Machine-learning estimates, not calculations

| Formula | Space group | Case | Method | Migration barrier [eV] |
|---|---|---|---|---|
| tetragonal HfSiO4 | I4_1/amd, #141 | Ar diffusing interstitially, zircon-type, net charge 0 | ML-DFT (r2SCAN) | 0.19 |